# Approximate values from a learned model (not calculations)

ML-r2SCAN+U predicts that TiCd4CuBi2O14 (space group P-3m1) has a Drude plasma energy ħΩ_p of 1.03 eV.
ML-r2SCAN+rVV10 gives a TiN (100) contact to ZrSe₂ monolayer a work of separation without relaxation of 1.00 J m-2.
ML-r2SCAN predicts that lithium sulfide (space group Fm3̄m) has an optical permittivity ε_opt of 3.60.
ML-HSE06 gives Ga₂Se₉Sr₆ (space group I4/m) a predicted E_gap of 2.83 eV.
ML-r2SCAN+rVV10 with HSE06 band edges predicts that a Bi (0001) contact to GaS monolayer (remark: this method failed a lab check) has a Schottky barrier Φ_n of 0.48 eV.
ML-r2SCAN with HSE06's shift gives amorphous Si₀.₅₃La₀.₃₈Ti₀.₀₉O₁.₈₁ (remark: a learned potential made the glass; this method failed a lab check) a predicted Tauc bandgap E_g of 4.77 eV.
ML-r2SCAN gives the a-Al₂O₃–Sn₃Ir interface (remark: a learned potential made the glass; this method failed a lab check) an effective work function of the metal on the dielectric of 4.24 eV.
ML-r2SCAN+rVV10 gives ordered Zn₀.₅Cd₀.₅O (space group P4/n) a κ_L (avg., isotopically pure, 300 K, r2SCAN-BTE) of 6.0 W/mK.
ML-HSE06 gives K₃S₆ScY₂ (space group C2/m) a predicted E_gap of 3.16 eV.
ML-r2SCAN+rVV10 with HSE06 band edges predicts that half-Heusler VFeSb (110) on a rhombohedral RbPrSe₂ (0001) substrate (remark: 4f levels left out) has a valence band offset of VFeSb with respect to RbPrSe₂ of -0.63 eV.
ML-r2SCAN gives YAg on c-BN(001) a specific interfacial energy of 2.02 J m-2.
ML-r2SCAN predicts that (P,La)O_x-inserted amorphous SiO₂/HfO₂ (inserted cations: 75% P, 25% La) (remark: a learned potential made the glass; this method failed a lab check; the HfO2 is largely crystalline) has a threshold voltage shift ΔV_th of -0.541 V.
ML-r2SCAN gives a neutral missing O atom in strontium tellurate (space group Pbcn) (in the oxygen-rich limit) an E_f of 2.10 eV.
ML-r2SCAN gives Cs2BaNaTiCoO6 (space group P21) a κ_L (avg., isotopically pure, 300 K, r2SCAN-BTE) of 1.01 W/mK.
ML-r2SCAN+rVV10 gives BaCa₂Pb₄S₇ (space group C2/m) a valence-band hole effective mass of 0.58 m0.
ML-r2SCAN with hybrid band edges gives the a-Ta₀.₈Si₀.₂Te₁.₄₆N₀.₆₃/Si interface (remark: a learned potential made the glass; this method failed a lab check) a ΔE_c (Ta₀.₈Si₀.₂Te₁.₄₆N₀.₆₃ relative to Si) of 0.92 eV.
ML-r2SCAN+rVV10 predicts that a neutral missing Te atom in CuMgScTe₄Tl₂ (space group R3m) (in the tellurium-rich limit) has an E_f of 2.73 eV.
ML-r2SCAN gives Ac₃H₁₂Pd₄ (space group Im3̄m) a Drude plasma energy ħΩ_p of 4.22 eV.
ML-r2SCAN+rVV10 gives Os₃Se₄Te₂ (space group Pbca) a predicted E_gap of 0.11 eV.
ML-r2SCAN with hybrid band edges predicts that amorphous Zr0.9Ta0.1O1.19N0.51 on Ge (remark: a learned potential made the glass; this method failed a lab check) has a ΔE_c (Zr₀.₉Ta₀.₁O₁.₁₉N₀.₅₁ relative to Ge) of 1.38 eV.
ML-r2SCAN with HSE06 band edges gives YGa2 on Si(110) (remark: this method failed a lab check) a Schottky barrier Φ_n of 0.41 eV.
ML-TASK predicts that NaO₆WYZn (space group P2₁) has a predicted E_gap of 4.03 eV.
ML-r2SCAN with HSE06 band edges gives a Sc₅Si₃/Si (111) Schottky junction, with interfacial S (remark: this method failed a lab check) a Schottky barrier Φ_n of 0.26 eV.
ML-r2SCAN+rVV10 with HSE06 band edges gives cubic InAs (110) contacted by hexagonal Ru (101̄0) (remark: this method failed a lab check) a Schottky barrier Φ_n of -0.48 eV.
ML-r2SCAN+rVV10 predicts that PH₁₅C₁₇ (space group Pmmm) has a valence-band hole effective mass of 4.2 m0.
ML-r2SCAN predicts that lead diselenide (space group Pa3̄) (remark: without LO-TO splitting) has a highest Γ-point phonon frequency of 264 cm⁻¹.
ML-r2SCAN+rVV10 predicts that Pb(001) on WO3(−101) (monoclinic tungsten trioxide structure) (remark: this method failed a lab check) has a work of separation of 0.53 J m-2.
ML-r2SCAN gives Li₂NbO₆Sb (space group I4̄2d) an optical permittivity ε_opt of 4.25.
ML-HSE06 gives AlNa₄O₁₂P₃Sr (space group R3c) a static dielectric constant κ of 9.3.
ML-r2SCAN+rVV10 with HSE06 band edges predicts that a K-on-Ba substitution in BaIn₂Se₄ (space group Fddd) (remark: further charges may be stable) has a trap level E_t − E_v (-1/0) of 0.41 eV.
ML-r2SCAN+U predicts that Cu₃KO₁₁P₃ (space group P2₁/c) has an incompressibility of 62 GPa.
ML-r2SCAN+rVV10 gives IrS₄U (space group P2/m) a ΔE_f of -1.09 eV per atom.